According to ML-r2SCAN meta-GGA, Rb2H2Se in I4/mmm, no. 139 has an electron mass (along c) of 0.6 m_e. At the ML-r2SCAN meta-GGA level, Mg4RbKCs4F14 in P2_1/m, no. 11 shows an electron mass (along c) of 0.5 m_e.